formula  space group  system  functional  work function [eV]
FeHf5Al4  P4/mmm  (110) surface  ML-r2SCAN meta-GGA  4.23